Learned estimates of DFT results for possibly hypothetical materials.

We ran ML-DFT (r2SCAN) on Hf2PdAs2 (space group P63/mmc) and found that its solar absorptance of an opaque sample is 46 %.

When Ga2BiPo (space group I-42d, no. 122) is calculated with ML-r²SCAN+rVV10, the solar absorptance of an opaque sample is 60 %.

When GeCoCrIn (space group F-43m, no. 216) is calculated with ML-DFT (r2SCAN), the solar absorptance of an opaque sample is 49 %.

When ordered HoAu2Ga0.5Al1.5 (space group P-4m2, no. 115) is calculated with ML-DFT (r2SCAN), the solar absorptance of an opaque sample is 36 %.

When C2Ga (space group P63/mmc) is calculated with ML-DFT (r2SCAN), the solar absorptance of an opaque sample is 56 %.

We ran ML-r²SCAN+rVV10 on SrLa2HfAs4 (space group P2/m, no. 10) and found that its solar absorptance of an opaque sample is 62 %.

When Sr2MgRh5Si2 (space group P4/mbm) is calculated with ML-DFT (r2SCAN), the solar absorptance of an opaque sample is 44 %.

When WZr6Ge (space group Pm-3, no. 200) is calculated with ML-DFT (r2SCAN), the solar absorptance of an opaque sample is 36 %.

We ran ML-DFT (r2SCAN) on Y3Zn4Ni6SbPt (space group P6_3/mmc, no. 194) and found that its solar absorptance of an opaque sample is 38 %.

We ran ML-DFT (r2SCAN) on Sb2VMo3 (space group R-3m, no. 166) and found that its solar absorptance of an opaque sample is 41 %.

We ran ML-DFT (r2SCAN) on Ga5Cu4Zn2 (space group P-1, no. 2) and found that its solar absorptance of an opaque sample is 22 %.

When Mg3AuPd2InSn2 (space group Amm2) is calculated with ML-DFT (r2SCAN), the solar absorptance of an opaque sample is 32 %.